| Formula | Symmetry | Functional | ε<sub>2</sub>^inter(3 eV) |
|---|---|---|---|
| Co<sub>5</sub>Pd<sub>2</sub>CB<sub>2</sub> | P4/mbm | ML-r²SCAN | 12.8 |
| U<sub>7</sub>InGa<sub>6</sub>Sb<sub>7</sub>Pd<sub>7</sub> | P6<sub>3</sub>/mmc | ML-r²SCAN | 15.3 |
| USiTe | I4/mmm | ML-r²SCAN | 14.2 |
| Ba<sub>2</sub>CuSb | Cmcm | ML-r2SCAN+rVV10 | 9.0 |
| V3Zn2N | P4132 | ML-r²SCAN | 16.7 |
| Sc<sub>4</sub>Mn<sub>5</sub>In<sub>2</sub>AsPd | I-43m | ML-r²SCAN | 11.9 |
| Hf2RuSn | P4/mmm | ML-r²SCAN | 18.3 |
| CrRh8Pt2 | C2/m | ML-r²SCAN | 16.0 |
| SmMgIn | P-62m | ML-r²SCAN | 11.9 |
| Y<sub>2</sub>HfSc<sub>2</sub>Pt<sub>4</sub>Au | P-4m2 | ML-r²SCAN | 6.26 |
| YCo<sub>3</sub>PdPt | P6/mmm | ML-r²SCAN | 14.0 |
| Ca<sub>3</sub>AlFe<sub>8</sub> | R-3m | ML-r²SCAN | 10.4 |
| ErRu2Sn2 | I4/mmm, No. 139 | ML-r²SCAN | 10.1 |
| ErPd2S | Pnma | ML-r²SCAN | 11.9 |
| In<sub>6</sub>AlSn<sub>2</sub> | P-62m | ML-r²SCAN | 7.24 |
| Mn3Ir | I4/mmm | ML-r²SCAN | 20.7 |
| Ni<sub>9</sub>Cu<sub>2</sub>Zn | P4/mmm | ML-r²SCAN | 9.5 |
| Mn4AlVFePt | P4/mmm | ML-r²SCAN | 16.1 |
| Nb<sub>2</sub>Mo<sub>6</sub>Mn | P-3m1 | ML-r²SCAN | 23.3 |
| Zr<sub>2</sub>Al<sub>2</sub>Ni<sub>3</sub>Ag<sub>3</sub>Pt<sub>10</sub> | C2/m | ML-r²SCAN | 16.1 |
| Mo<sub>2</sub>Co<sub>3</sub>Ni<sub>3</sub> | P-6m2 | ML-r²SCAN | 27.8 |
| Ag<sub>2</sub>InLi | Pm | ML-r²SCAN | 8.0 |
| La<sub>6</sub>IrSe<sub>5</sub> | C2/m | ML-r2SCAN+rVV10 | 5.20 |
| Hf3Zn2C | P4132 | ML-r²SCAN | 11.8 |
| Sc<sub>8</sub>V<sub>7</sub>CrPt<sub>8</sub> | Pm | ML-r²SCAN | 14.4 |
| CaMg<sub>10</sub>ZnIn | P-3m1 | ML-r²SCAN | 4.65 |
| La<sub>2</sub>PaO<sub>6</sub> | Immm | ML-r²SCAN | 0.458 |
| V<sub>32</sub>CoNi<sub>8</sub>Mo<sub>7</sub> | P4/mmm | ML-r²SCAN | 22.8 |
| NiRu5Se8 | F-43m | ML-r²SCAN | 11.9 |
| KPt<sub>4</sub>SbAs<sub>2</sub> | I4/m | ML-r²SCAN | 11.2 |
| ScTa<sub>5</sub>VFe<sub>8</sub> | Immm | ML-r²SCAN | 21.7 |
| SrLaZn<sub>4</sub>Ga<sub>3</sub>Ni | P-4m2 | ML-r²SCAN | 12.8 |